Estimated by a model fitted to DFT

A tungsten atom occupying a zirconium site paired with an extra, interstitial iron atom in monoclinic ZrO2 was studied in surrogate HSE06, where its reaction energy gain for W_Zr(-1) + Fe_i(-1) → W_Zr–Fe_i(-2) equals 0.71 eV.
The Na_Hf substitutional defect adjacent to one Si atom in place of a host Hf atom in HfO2 [Pca21] was studied in surrogate HSE06 (remark: shallow levels aren't counted), where its (0/-1) level measured from the valence band maximum equals 1.03 eV.
A S_O substitution next to a S_O substitution in bixbyite In2O3 was studied in surrogate HSE06, where its binding energy with the Fermi level at the conduction band's bottom equals 0.21 eV.
The O_Si-N_i complex in 4H-SiC [P63mc] was studied in ML-estimated HSE06, where its E_B (neutral) equals 2.88 eV.
The +2 state of S in interstitial configuration in ZnSe [F-43m] (zinc-blende) was studied in ML-r2SCAN, where its migration barrier equals 0.79 eV.
Within ML-estimated HSE06, a Cr_i interstitial beside interstitial Cr in zinc-blende GaAs [F-43m] is found to have a binding energy evaluated at the conduction band's bottom of 0.84 eV.
The La_Zr-Sc_Zr complex in ZrSiO4 [I41/amd] was studied in estimated HSE06, where its binding energy (positive if they attract) (La_Zr(+1) + Sc_Zr(0) → La_Zr–Sc_Zr(+1)) equals 0.49 eV.
The Zr_Al-Cl_i pair in zinc-blende AlAs [F-43m] was studied in ML-predicted HSE06, where its binding energy of the pair in charge state 0 equals 0.96 eV.
Within surrogate HSE06, the nearest-neighbour configuration of one Ga atom in place of a host Zn atom and substitutional O on the Zn site in wurtzite ZnO [P63mc] (remark: shallow levels aren't counted) is found to have a ε(+2/+1) − E_V of 0.8 eV.
Within ML-estimated HSE06, Te on the Si site next to a Li_i interstitial in diamond cubic Si [Fd-3m] is found to have a binding energy (positive if they attract) (Te_Si(+1) + Li_i(+1) → Te_Si–Li_i(+2)) of -0.24 eV.
The -1 state of Sc_Zn–V_Zn pair in ZnTe (zinc-blende) was studied in estimated HSE06, where its hopping barrier for long-range diffusion equals 1.39 eV.
Diffusing Mg interstitials [0] in AlN (wurtzite) was studied in estimated r2SCAN, where its kinetic barrier to long-range diffusion equals 1.41 eV.